Surrogate-model predictions

{"compound": "m-hafnium(IV) oxide", "system": "defect pair of substitutional In on the Hf site and substitutional Nb on the Hf site", "method": "surrogate hybrid DFT (HSE06)", "complex binding energy (energy cost of separating the pair) for neutral pair from neutral constituents [eV]": 3.52}
{"compound": "4H-carborundum", "space_group": "P63mc, hexagonal", "system": "defect pair of a C interstitial and Cu in an interstitial position", "method": "estimated hybrid DFT (HSE06)", "complex binding energy (energy cost of separating the pair) for (C_i-Cu_i)′ formed from C_i′ + Cu_i^{×} [eV]": 2.56}